Neither calculated nor measured, every value below is a machine-learned model's estimate of what the named method would find. Some random noise has been added.

Method: surrogate HSE06 hybrid DFT; property: pair binding energy (neutral pair from neutral constituents, positive means attraction); structure: a Pd–Ag defect pair (Pd$_\text{Si}$–Ag$_\text{Ge}$) in zinc blende SiGe (ordered alloy structure); value: 0.8 eV.
We consider a S-on-O substitution adjacent to the Ag interstitial (S_O–Ag_i) in cuprite Cu2O, for which the surrogate HSE06 hybrid DFT binding energy (positive if they attract) (between neutral defects) is 0.3 eV.
Based on surrogate r2SCAN meta-GGA, the segregation energy per dopant atom for N on the Ge sublattice at the plane of contact between MgGa2 (relaxed from COD 1523559) and Ge (100) (remark: an idealized interface) is estimated at -2.6 eV.
Next is Ta-terminated Ta2N (0001) coated with In (101), with an amount of Al equivalent to 0.85 ML at the boundary (remark: this method has passed no lab check, and failed one on pairs that react), where surrogate r2SCAN+rVV10 puts the relaxed interfacial work of separation at 2.09 J m-2.
Applied to Cu (001) in contact with SnO (001) across an interface containing an amount of Al equivalent to 0.22 ML (remark: not checked against measurements), surrogate r2SCAN meta-GGA gives the relaxed work of separation as about 0.83 J m-2.
Estimated binding energy (positive if they attract) (between neutral defects) for the Br–Pd complex (Br_{Ge}–Pd_{Ge}) in Ge (surrogate HSE06 hybrid DFT): 1.8 eV.
For Bi (0001) on Al-terminated V2AlC (0001) with 11.3 atoms/nm² of S trapped beneath the film (remark: this method has passed no lab check, and failed one on pairs that react), surrogate r2SCAN+rVV10 gives the interfacial work of separation as 0.5 J m-2.
The binding energy (positive if they attract) (between neutral defects) that surrogate HSE06 hybrid DFT assigns to a pair made of a Zn interstitial defect and a Bi substitutional on O in A-La2O3 is 4.0 eV.
The pair binding energy for neutral pair from neutral constituents (isolated defects minus complex) obtained with surrogate HSE06 hybrid DFT for arsenic at the oxygen position adjacent to the lithium interstitial in rutile SnO<sub>2</sub> (P4<sub>2</sub>/mnm, tetragonal) is about 1.09 eV.
Our surrogate r2SCAN meta-GGA estimate of the work of separation after relaxation for MgF2 (110) coated with In (101), with Mg at an areal density of 6.1 nm^-2 at the boundary (remark: not checked against measurements) is about 0.4 J m-2.
Surrogate HSE06 hybrid DFT predicts the incremental interstitial binding energy for Ru at an interstitial site held at a vacant site bordered by two Ge in substitutional positions in elemental silicon (Si) (remark: all defects neutral) to be about 4.1 eV.
Checked the surrogate r2SCAN meta-GGA interfacial dopant segregation energy for substitutional Zn at the boundary between Si (110) and a film of Cr3Ga (remark: an idealized interface) and got about -1.8 eV.
